Estimates for ideal, clean interfaces

| formula | theory | W_sep [J/m2] |
|---|---|---|
| tetragonal Nb5Se4(110) on top of body-centered cubic K(110) | ML-predicted r2SCAN+rVV10 | 0.63 |
| α-W(100) on top of tetragonal Hf2Ge(101) | ML-predicted r2SCAN+rVV10 | 5.01 |
| Pm-3m Ti3AlC(110) on Im-3m Li(111) | ML-predicted r2SCAN+rVV10 | 2.35 |
| tetragonal Ta2Si(101) on top of hexagonal AlB2(0001) | ML-predicted r2SCAN+rVV10 | 4.01 |